formula; space group; functional; G [GPa]
orthorhombic Pd₃Sr₂; Cmce, no. 64; ML-r2SCAN+rVV10; 25.3
tetragonal B₂MnNb₂; P4/mbm, no. 127; ML-DFT-PBEsol; 191
orthorhombic CuIn₃Rh₂Y₃; Amm2, no. 38; ML-DFT-r2SCAN; 34.1
tetragonal Ba₄Ge₅Mn₃Sr₃; P4/nmm, no. 129; ML-DFT-r2SCAN; 22.0
trigonal NaO₃₂Ru₆Sr₁₃Ti₂; P3m1, no. 156; ML-DFT-r2SCAN; 67
rhombohedral AuRh₂Ti; R-3m, no. 166; ML-DFT-r2SCAN; 79
cubic Ga₅Ge₁₅Ni₉YZn₄; Fm-3, no. 202; ML-DFT-r2SCAN; 48.1
triclinic BaCu₂S₅ScY; P1, no. 1; ML-DFT-r2SCAN; 35.0